{"formula": "TaMnRuGe", "sg": "F-43m", "xc": "ML-r²SCAN", "product of electrical resistivity ρ and carrier mean free path λ [×10⁻¹⁶ Ω m²]": 182}
{"formula": "La2RuSi", "sg": "Amm2", "xc": "ML-r²SCAN", "product of electrical resistivity ρ and carrier mean free path λ [×10⁻¹⁶ Ω m²]": 24.0}
{"formula": "FePd14Pt", "sg": "Amm2", "xc": "ML-r²SCAN", "product of electrical resistivity ρ and carrier mean free path λ [×10⁻¹⁶ Ω m²]": 10.6}
{"formula": "FeReSi", "sg": "Cmm2", "xc": "ML-r²SCAN", "product of electrical resistivity ρ and carrier mean free path λ [×10⁻¹⁶ Ω m²]": 26.3}
{"formula": "TlCuLiS2Se", "sg": "P2_1/m", "xc": "ML-r²SCAN+rVV10", "product of electrical resistivity ρ and carrier mean free path λ [×10⁻¹⁶ Ω m²]": 30.6}
{"formula": "Hf4Al3CuNi6", "sg": "I-4", "xc": "ML-r²SCAN", "product of electrical resistivity ρ and carrier mean free path λ [×10⁻¹⁶ Ω m²]": 23.5}
{"formula": "Y2Sc4Zn6Ga5Au19", "sg": "P-6m2", "xc": "ML-r²SCAN", "product of electrical resistivity ρ and carrier mean free path λ [×10⁻¹⁶ Ω m²]": 17.0}
{"formula": "W3SiN5", "sg": "C2/m", "xc": "ML-r²SCAN", "product of electrical resistivity ρ and carrier mean free path λ [×10⁻¹⁶ Ω m²]": 45.0}
{"formula": "La6GeAs2S3", "sg": "C2/m", "xc": "ML-r²SCAN+rVV10", "product of electrical resistivity ρ and carrier mean free path λ [×10⁻¹⁶ Ω m²]": 26.6}
{"formula": "DyAuSb2", "sg": "P4/nmm", "xc": "ML-r²SCAN", "product of electrical resistivity ρ and carrier mean free path λ [×10⁻¹⁶ Ω m²]": 19.4}
{"formula": "SrAgZn2In", "sg": "Imm2", "xc": "ML-r²SCAN", "product of electrical resistivity ρ and carrier mean free path λ [×10⁻¹⁶ Ω m²]": 12.3}
{"formula": "PrAg2Zn9", "sg": "R-3m", "xc": "ML-r²SCAN", "product of electrical resistivity ρ and carrier mean free path λ [×10⁻¹⁶ Ω m²]": 24.1}
{"formula": "Ca2Ga5Fe7Co2Ir5", "sg": "P1", "xc": "ML-r²SCAN", "product of electrical resistivity ρ and carrier mean free path λ [×10⁻¹⁶ Ω m²]": 23.8}
{"formula": "LaHf6Zr2Pd6", "sg": "I4/mmm", "xc": "ML-r²SCAN", "product of electrical resistivity ρ and carrier mean free path λ [×10⁻¹⁶ Ω m²]": 16.1}
{"formula": "LuB2C2", "sg": "P4/mbm", "xc": "ML-r²SCAN", "product of electrical resistivity ρ and carrier mean free path λ [×10⁻¹⁶ Ω m²]": 14.4}
{"formula": "Pd4Ag3Sn", "sg": "I4/mmm", "xc": "ML-r²SCAN", "product of electrical resistivity ρ and carrier mean free path λ [×10⁻¹⁶ Ω m²]": 13.1}
{"formula": "Ba2Cu14Ni3Pb3", "sg": "P-1", "xc": "ML-r²SCAN", "product of electrical resistivity ρ and carrier mean free path λ [×10⁻¹⁶ Ω m²]": 21.7}
{"formula": "LaMg2HfSn", "sg": "I4mm", "xc": "ML-r²SCAN", "product of electrical resistivity ρ and carrier mean free path λ [×10⁻¹⁶ Ω m²]": 23.2}
{"formula": "Mg3Zr6Co4Ir4Ru4", "sg": "P1", "xc": "ML-r²SCAN", "product of electrical resistivity ρ and carrier mean free path λ [×10⁻¹⁶ Ω m²]": 26.3}
{"formula": "CaMg9In2", "sg": "I4_1/amd", "xc": "ML-r²SCAN", "product of electrical resistivity ρ and carrier mean free path λ [×10⁻¹⁶ Ω m²]": 23.1}
{"formula": "Mg2AuGa3", "sg": "P3m1", "xc": "ML-r²SCAN", "product of electrical resistivity ρ and carrier mean free path λ [×10⁻¹⁶ Ω m²]": 14.6}
{"formula": "Pu2O2Br5", "sg": "Cmmm", "xc": "ML-r²SCAN+U", "product of electrical resistivity ρ and carrier mean free path λ [×10⁻¹⁶ Ω m²]": 108}
{"formula": "Zr5As2Si2", "sg": "P-6m2", "xc": "ML-r²SCAN", "product of electrical resistivity ρ and carrier mean free path λ [×10⁻¹⁶ Ω m²]": 36.8}
{"formula": "Mg8CoGe2", "sg": "C2/m", "xc": "ML-r²SCAN", "product of electrical resistivity ρ and carrier mean free path λ [×10⁻¹⁶ Ω m²]": 34.4}
{"formula": "Mn6Al4Ni3Rh3", "sg": "P-3m1", "xc": "ML-r²SCAN", "product of electrical resistivity ρ and carrier mean free path λ [×10⁻¹⁶ Ω m²]": 19.0}
{"formula": "Mg2NiSi2", "sg": "C2/m", "xc": "ML-r²SCAN", "product of electrical resistivity ρ and carrier mean free path λ [×10⁻¹⁶ Ω m²]": 15.5}
{"formula": "Ce2Ir2Rh", "sg": "Immm", "xc": "ML-r²SCAN", "product of electrical resistivity ρ and carrier mean free path λ [×10⁻¹⁶ Ω m²]": 17.2}
{"formula": "MgMn2Rh3", "sg": "P4/mmm", "xc": "ML-r²SCAN", "product of electrical resistivity ρ and carrier mean free path λ [×10⁻¹⁶ Ω m²]": 12.2}
{"formula": "Y3Ni2IrSi3", "sg": "P-62m", "xc": "ML-r²SCAN", "product of electrical resistivity ρ and carrier mean free path λ [×10⁻¹⁶ Ω m²]": 17.7}
{"formula": "Sc2AuMg", "sg": "P2/m", "xc": "ML-r²SCAN", "product of electrical resistivity ρ and carrier mean free path λ [×10⁻¹⁶ Ω m²]": 18.1}
{"formula": "Mn2Fe", "sg": "I4/mmm", "xc": "ML-r²SCAN", "product of electrical resistivity ρ and carrier mean free path λ [×10⁻¹⁶ Ω m²]": 14.9}
{"formula": "Y3Zn4Si2", "sg": "C2/m", "xc": "ML-r²SCAN", "product of electrical resistivity ρ and carrier mean free path λ [×10⁻¹⁶ Ω m²]": 22.3}